Estimates for ideal, clean interfaces

formula & functional & remark & work of separation [J/m²] \\
\hline
P4/nmm NdOCl(001) on I-42d ZnSnP2(100) & estimated r2SCAN+rVV10 & - & 0.36 \\
tetragonal CoPt(001) on defect chalcopyrite ZnAl$_2$Te$_4$(100) & estimated r2SCAN+rVV10 & this method failed a lab check: work of separation & 1.93 \\
orthorhombic LaGaO$_3$(001) on cubic SrTiO$_3$(110) & estimated r2SCAN+rVV10 & - & 3.03 \\
monoclinic Pd$_7$Se$_2$(001) on rhombohedral B$_{13}$C$_2$(01$\bar{1}$2) & estimated r2SCAN+rVV10 & - & 3.76 \\
rhombohedral RbTbS$_2$(10$\bar{1}$4) on matlockite-type BaHCl(101) & estimated r2SCAN+rVV10 & - & 0.63 \\
monoclinic TiO(20$\bar{1}$) on B3 AlSb(100) & estimated r2SCAN+rVV10 & this method failed a lab check: work of separation & 1.7 \\
Pt(001)/Ni$_2$B(112) interface & estimated r2SCAN+rVV10 & this method has passed no lab check, and failed one on pairs that react & 4.27 \\
cubic PtP$_2$(100) on cubic Cu$_3$NbS$_4$(100) & estimated r2SCAN+rVV10 & - & 0.88 \\
hexagonal Ti$_2$InN(0001) on cubic HoTl(111) & estimated r2SCAN+rVV10 & - & 3.02 \\
rhombohedral Bi$_3$Se$_4$(0001) on orthorhombic ZrGe$_2$(021) & estimated r2SCAN+rVV10 & - & 0.91 \\
Zn(0001)/HfN(001) interface & estimated r2SCAN+rVV10 & this method has passed no lab check, and failed one on pairs that react & 1.9 \\
NaCl-type KI(100) on orthorhombic Sr$_2$Si(100) & estimated r2SCAN+rVV10 & - & 0.45 \\
monoclinic Cu$_6$Sn$_5$(001) on tetragonal BaMoO$_4$(101) & estimated r2SCAN+rVV10 & this method failed a lab check: work of separation & 0.54 \\
hexagonal Cd(0001) on trigonal AgScSe$_2$(0001) & estimated r2SCAN+rVV10 & this method failed a lab check: work of separation & 1.19 \\
tetragonal CuInS$_2$(110) on monoclinic SrNb$_2$O$_6$(010) & estimated r2SCAN+rVV10 & - & 0.55 \\
hexagonal TaS$_2$(0001) on tetragonal Cu$_2$CdSiTe$_4$(110) & estimated r2SCAN+rVV10 & this method failed a lab check: work of separation & 0.44 \\
hcp Er(10$\bar{1}$1) on tetragonal YPO$_4$(100) & estimated r2SCAN+rVV10 & this method failed a lab check: work of separation & 1.69 \\
P63/mmc Er(10-10) on P6/mmm MgB2(10-10) & estimated r2SCAN+rVV10 & - & 4.26 \\
cubic BaNbO$_3$(100) on cubic BaSnO$_3$(100) & estimated r2SCAN+rVV10 & this method failed a lab check: work of separation & 3.18 \\
Ta(110) on SnO(001) (litharge structure) & estimated r2SCAN+rVV10 & this method failed a lab check: a work of adhesion's change between two substrates & 1.62 \\
P63/mmc V2GaC(10-10) on Ibam Ba2ZnSb2(011) & estimated r2SCAN+rVV10 & this method failed a lab check: work of separation & 1.06 \\
cubic LaSn$_3$(100) on monoclinic CoGe(100) & estimated r2SCAN+rVV10 & - & 2.04 \\
cubic CoAl(100) on orthorhombic SrSnO$_3$(010) & estimated r2SCAN+rVV10 & this method failed a lab check: work of separation & 3.63 \\
L12-ordered CuAu$_3$(100) on tetragonal CoGa$_3$(100) & estimated r2SCAN+rVV10 & - & 2.8 \\
Ir(111)/NaCl(001) interface & estimated r2SCAN+rVV10 & this method failed a lab check: a work of adhesion's change between two substrates & 0.49 \\
Cmcm ZrSi2(010) on Pa-3 MgSe2(110) & estimated r2SCAN+rVV10 & this method failed a lab check: work of separation & 2.44 \\
cubic ThN(100) on cubic Fe$_4$N(100) & estimated r2SCAN+rVV10 & - & 3.26 \\
Fm-3m Ir(111) on Pnma Cr3C2(001) & estimated r2SCAN+rVV10 & - & 5.44 \\
Pmmn Ag3Sn(021) on Fm-3m Th(111) & estimated r2SCAN+rVV10 & - & 2.28 \\
cubic TbHg(100) on monoclinic ZnV$_2$O$_6$(201) & estimated r2SCAN+rVV10 & this method failed a lab check: work of separation & 3.49 \\
CaF2-type NiSi$_2$(111) on orthorhombic Ca$_3$SiO(110) & estimated r2SCAN+rVV10 & this method failed a lab check: work of separation & 1.76 \\
Li(110)/TaN-terminated Ta$_2$N(11$\bar{2}$1) interface & estimated r2SCAN+rVV10 & this method has passed no lab check, and failed one on pairs that react & 2.24 \\